orthorhombic Sc3InO4 (I212121, orthorhombic) by ML-r2SCAN+rVV10 -> bulk modulus B 117 GPa
P4/nmm LaOBr(001) on an I-4 ZnIn2Se4(100) substrate by ML-r2SCAN+rVV10 with HSE06 band edges -> valence-band offset (LaOBr minus ZnIn2Se4) -0.78 eV